β-Ga2O3/β-In0.5Al1.5O3 heterostructure on β-AlIn0.25Ga0.75O3(001) by an ML model of a dielectric-dependent hybrid + spin-orbit coupling (remark: this method failed a lab check) -> hole barrier from β-Ga2O3 into β-Al1.5In0.5O3 0.23 eV
Cd2GeZrP4 in I-4, N on P's site, in the growth that favours it most by ML-r2SCAN with HSE06 band edges (remark: further charges may be stable) -> ΔHf (EF = E_VBM + Eg/2) 1.81 eV
monolayer GaS on MoSi2(110) by ML-r2SCAN+rVV10 with HSE06 band edges (remark: this method failed a lab check) -> n-type barrier height 0.54 eV
tetragonal K4NaAlV4O14 in P-4 by ML-r2SCAN+U -> modulus of elasticity in shear 16.0 GPa